Surrogate-model predictions

We ran estimated r2SCAN+rVV10 on C15 NdMg₂(100) covered by B2 TiRe(100) and found that its ideal work of separation is 3.6 J/m2.

When tetragonal Cu₂ZnSiTe₄(110) covered by cubic TiPtGe(110) is calculated with estimated r2SCAN+rVV10, the ideal work of separation is 1.74 J/m2.

We ran estimated r2SCAN+rVV10 on cubic TaN(100) covered by orthorhombic Cu₃Ge(001) and found that its ideal work of separation is 2 J/m2.

We ran estimated r2SCAN+rVV10 on rhombohedral Ni₃S₂(101̄1) covered by C40 TaGe₂(101̄0) and found that its ideal work of separation is 2.24 J/m2.